crystal & space group & system & method & migration energy [eV] \\
\hline
NbCa$_5$N$_5$ & Pbcm, no. 57 & Ca interstitial migration, ion charge: 2, path: the easiest & ML-r²SCAN on a learned potential's paths & 0.42 \\
Ga$_3$InSb$_4$ & P$\bar{4}$3m, no. 215 & In interstitial migration, ion charge: 3, path: the easiest & ML-r²SCAN on a learned potential's paths & 0.71 \\